Neural-network predictions for materials that may not exist

YMgPO (R3̄m, No. 166), one yttrium and one magnesium atom with their lattice sites swapped, charge: 0
functional: ML-DFT-r2SCAN
E_f (close antisite pair): 2.56 eV

Ti3RhN (Cmcm), Rh and Ti on each other's sites, charge: 0
functional: ML-DFT-r2SCAN
E_f (close antisite pair): 3.16 eV

Sr3HfAsO7 (I4mm), Hf and As on each other's sites, charge: 0
functional: ML-r²SCAN+U
E_f (close antisite pair): -0.49 eV

NiSn₃ (P2₁/m, No. 11), one tin and one nickel atom with their lattice sites swapped, charge: 0
functional: ML-DFT-r2SCAN
E_f (close antisite pair): 1.96 eV

TaPdAu₂ (P2₁/m, No. 11), one tantalum and one gold atom with their lattice sites swapped, charge: 0
functional: ML-DFT-r2SCAN
E_f (close antisite pair): 1.41 eV

CoSiN₂ (Pna2₁, No. 33), one cobalt and one silicon atom with their lattice sites swapped, charge: 0
functional: ML-DFT-r2SCAN
E_f (close antisite pair): 2.94 eV

MgZnTe2 (Pna21), Te and Zn on each other's sites, charge: 0
functional: ML-r²SCAN+rVV10
E_f (close antisite pair): 4.41 eV

Os₃Si (Fm3̄m, No. 225), one osmium and one silicon atom with their lattice sites swapped, charge: 0
functional: ML-DFT-r2SCAN
E_f (close antisite pair): 0.66 eV

ordered Mg₀.₇₅Hg₀.₂₅S (P3̄m1, No. 164), one mercury and one magnesium atom with their lattice sites swapped, charge: 0
functional: ML-DFT-r2SCAN
E_f (close antisite pair): 0.06 eV

Li₂BeO₂ (P2, No. 3), one beryllium and one lithium atom with their lattice sites swapped, charge: 0
functional: ML-DFT-r2SCAN
E_f (close antisite pair): 1.07 eV

V₁₂Co₃Sn₃Ir₂ (P6̄, No. 174), one iridium and one cobalt atom with their lattice sites swapped, charge: 0
functional: ML-DFT-r2SCAN
E_f (close antisite pair): 0.02 eV

Ba₁₁In₆O₃ (I4/mcm, No. 140), one barium and one indium atom with their lattice sites swapped, charge: 0
functional: ML-DFT-r2SCAN
E_f (close antisite pair): 1.50 eV

CrRh (Cmmm, No. 65), one rhodium and one chromium atom with their lattice sites swapped, charge: 0
functional: ML-DFT-r2SCAN
E_f (close antisite pair): 0.75 eV

CaBi₂NpO₈ (Cmmm, No. 65), one bismuth and one calcium atom with their lattice sites swapped, charge: 0
functional: ML-DFT-r2SCAN
E_f (close antisite pair): 0.30 eV

La₃YNi₂ (C2/m, No. 12), one lanthanum and one nickel atom with their lattice sites swapped, charge: 0
functional: ML-DFT-r2SCAN
E_f (close antisite pair): 2.54 eV

ZnGa₃Ni₄MoW (Cmmm, No. 65), one gallium and one nickel atom with their lattice sites swapped, charge: 0
functional: ML-DFT-r2SCAN
E_f (close antisite pair): 0.72 eV

Co₂B₇ (Pbam, No. 55), one boron and one cobalt atom with their lattice sites swapped, charge: 0
functional: ML-DFT-r2SCAN
E_f (close antisite pair): 3.01 eV

ZrVO₂ (Pbam, No. 55), one vanadium and one oxygen atom with their lattice sites swapped, charge: 0
functional: ML-DFT-r2SCAN
E_f (close antisite pair): 6.22 eV

AgScSn (Pnma, No. 62), one scandium and one silver atom with their lattice sites swapped, charge: 0
functional: ML-DFT-r2SCAN
E_f (close antisite pair): 1.61 eV

YTaO₄ (yttrium orthotantalate) (I4₁md, No. 109), one yttrium and one tantalum atom with their lattice sites swapped, charge: 0
functional: ML-DFT-r2SCAN
E_f (close antisite pair): 1.37 eV

Mg₂GeO₄ (magnesium orthogermanate) (Imma, No. 74), one magnesium and one germanium atom with their lattice sites swapped, charge: 0
functional: ML-DFT-r2SCAN
E_f (close antisite pair): 1.15 eV

YMg2Si2 (P-3m1), Si and Mg on each other's sites, charge: 0
functional: ML-DFT-r2SCAN
E_f (close antisite pair): 1.66 eV

Mg4ZrN4 (P-1), Mg and Zr on each other's sites, charge: 0
functional: ML-DFT-r2SCAN
E_f (close antisite pair): 0.68 eV

K₂ThBr₆ (P4₂/mnm, No. 136), one potassium and one thorium atom with their lattice sites swapped, charge: 0
functional: ML-r²SCAN+rVV10
E_f (close antisite pair): 1.97 eV

CuFeO₂ (copper(I) ferrite) (P4₂/mmc, No. 131), one copper and one iron atom with their lattice sites swapped, charge: 0
functional: ML-DFT-r2SCAN
E_f (close antisite pair): 1.29 eV

ScNi₄S₂ (P4₂/mnm, No. 136), one sulfur and one scandium atom with their lattice sites swapped, charge: 0
functional: ML-DFT-r2SCAN
E_f (close antisite pair): 4.00 eV

La₆Co₂Rh (P3̄1m, No. 162), one rhodium and one cobalt atom with their lattice sites swapped, charge: 0
functional: ML-DFT-r2SCAN
E_f (close antisite pair): -0.03 eV

Sr₂P₂O₆ (P2₁/c, No. 14), one phosphorus and one oxygen atom with their lattice sites swapped, charge: 0
functional: ML-r²SCAN+rVV10
E_f (close antisite pair): 6.47 eV

K₂Ge₄O₇ (P3̄m1, No. 164), one germanium and one oxygen atom with their lattice sites swapped, charge: 0
functional: ML-DFT-r2SCAN
E_f (close antisite pair): 5.97 eV

ZrTi₂N (Cmmm, No. 65), one titanium and one zirconium atom with their lattice sites swapped, charge: 0
functional: ML-DFT-r2SCAN
E_f (close antisite pair): 0.72 eV

MnAlFe₂Cu₇Pt₅ (Cm, No. 8), one aluminum and one manganese atom with their lattice sites swapped, charge: 0
functional: ML-DFT-r2SCAN
E_f (close antisite pair): -0.15 eV

La3SbO7 (P212121), La and Sb on each other's sites, charge: 0
functional: ML-r²SCAN+U
E_f (close antisite pair): 2.36 eV